One arsenic and one titanium atom with their lattice sites swapped in Ti₆C₄As (Cmcm, No. 63) (charge: 0) was studied in ML-r²SCAN, where its site-exchange energy for two neighboring atoms equals 6.76 eV.
Within ML-r2SCAN+rVV10, one tantalum and one tellurium atom with their lattice sites swapped in Ta₃Te₄ (P6₃/m, No. 176) (charge: 0) is found to have a site-exchange energy for two neighboring atoms of 5.54 eV.